# Predictions of a model fitted to DFT for real and hypothetical materials (not simulated directly)

ML-r²SCAN+rVV10 run on NiAl(110) on Pt-ended PtCoO2(0001) (delafossite structure) (remark: this method failed a lab check) finished: interfacial work of separation = 5.4 J/m^2
ML-r²SCAN+rVV10 run on Co(0001)/bixbyite-structured Sc2O3(110) interface (remark: this method failed a lab check) finished: interfacial work of separation = 1.3 J/m^2
ML-r²SCAN+rVV10 run on Ca(111) on AlN(10−10) (wurtzite structure) (remark: this method failed a lab check) finished: interfacial work of separation = 1.7 J/m^2
ML-r²SCAN+rVV10 run on NiAl(110)/Zr-terminated 211 MAX-structured Zr2SnC(0001) interface (remark: this method failed a lab check) finished: interfacial work of separation = 3.9 J/m^2
ML-r²SCAN+rVV10 run on Cu(001)/spinel-structured ZnAl2O4(001) interface (remark: this method failed a lab check) finished: interfacial work of separation = 1.0 J/m^2
ML-r²SCAN+rVV10 run on Ir(001)/tungsten carbide-structured MoC(10−11) interface (remark: this method failed a lab check) finished: interfacial work of separation = 5.2 J/m^2
ML-r²SCAN+rVV10 run on La(001) on Al-ended Ti2AlN(0001) (211 MAX structure) (remark: this method failed a lab check) finished: interfacial work of separation = 2.2 J/m^2
ML-r²SCAN+rVV10 run on Al(001) on ZrC(001) (rock salt structure) (remark: this method failed a lab check) finished: interfacial work of separation = 2.2 J/m^2
ML-r²SCAN+rVV10 run on Cu(001)/matlockite-structured LaOBr(001) interface (remark: this method failed a lab check) finished: interfacial work of separation = 0.4 J/m^2
ML-r²SCAN+rVV10 run on Tl(0001)/Si-terminated W5Si3-structured Mo5Si3(110) interface (remark: this method failed a lab check) finished: interfacial work of separation = 1.2 J/m^2
ML-r²SCAN+rVV10 run on Cr(110) on Na2O(110) (antifluorite structure) (remark: this method failed a lab check) finished: interfacial work of separation = 1.7 J/m^2
ML-r²SCAN+rVV10 run on Al(111) on Sr2TiO4(001) (K2NiF4 structure) (remark: this method failed a lab check) finished: interfacial work of separation = 1.1 J/m^2